Machine-learning estimates, not calculations

Calculations on Ir(110) covered by Pt2Si3(0001) with ML-r2SCAN+rVV10 yield a work per unit area to separate the interface into two free surfaces of 4.62 J/m^2. Calculations on SrCl2(110) covered by Li(110) with ML-r2SCAN+rVV10 (remark: this method failed a lab check: work of separation) yield a work per unit area to separate the interface into two free surfaces of 0.46 J/m^2.